{"compound": "Y2Al4Cu4Ag9B2", "space_group": "P-1", "method": "ML-DFT-r2SCAN", "ε2^inter(1.5 eV)": 20.6}